Surrogate-model predictions

Q: What does surrogate r2SCAN+rVV10 give for Ta2N(10-10) [P-31m]/ZnGeN2(100) [Pna21] (remark: this method failed a lab check: work of separation)?
A: The work of separation is 3.36 J/m².

Q: What does surrogate r2SCAN+rVV10 give for Co2MnSi(111) [Fm-3m]/CdUO4(010) [Cmmm] (remark: this method failed a lab check: work of separation)?
A: The work of separation is 2.03 J/m².